Q: What does ML-r²SCAN give for RhSi on a BeTe(110) substrate?
A: The interface energy per unit area is 1.5 J/m^2.

Q: What does ML-r²SCAN give for V3ScO6 (vanadium scandium oxide) in R-3?
A: The εs is 17.

Task: estimate the ML-r²SCAN result for a-Hf0.7Lu0.3O1.105N0.497 (remark: a learned potential made the glass).
Answer: zero-frequency dielectric constant 21

Q: What does ML-r2SCAN+rVV10 give for the (100) surface plane of CuPtSe4 (copper platinum selenide) in P2/m?
A: The vacuum work function is 5.5 eV.